According to ML-r2SCAN+U, trigonal V<sub>3</sub>NbTi<sub>4</sub>O<sub>15</sub> (space group P-3m1) has an estimated E<sub>gap</sub> of 0.80 eV.
At the ML-r2SCAN+rVV10 level, Te<sub>0.4</sub>Ge<sub>0.38</sub>Se<sub>0.22</sub> glass (remark: a learned potential made the glass) shows a modulus of elasticity in tension of 22.3 GPa.